Machine-learning estimates, not calculations

At the ML-r²SCAN+rVV10 level, a R3̄ Y₆WO₁₂(011̄2)/P4/mmm K₂PtCl₄(111) junction shows a work per unit area to separate the interface into two free surfaces of 0.6 J m⁻².
At the ML-r²SCAN+rVV10 level, orthorhombic ScSi(001) on a cubic ZrRu(100) substrate shows a work per unit area to separate the interface into two free surfaces of 3.75 J m⁻².
At the ML-r²SCAN+rVV10 level, tetragonal Nb$_{5}$Si$_{3}$(100) on a hexagonal Re(10$\bar{1}$1) substrate shows a work per unit area to separate the interface into two free surfaces of 5.03 J m⁻².
According to ML-r²SCAN+rVV10, Fm-3m YH2(111) on Fm-3m TiC(100) has a work per unit area to separate the interface into two free surfaces of 2.16 J m⁻².